Calculated results with some random noise added

| crystal | case | method | remark | (2+/3+) CTL below the CBM [eV] |
|---|---|---|---|---|
| monoclinic HfO2 | indium-carbon pair (In(Hf)–C(O)) | approximate HSE06 | the host may rearrange around C_O–In_Hf(+2) | 2.53 |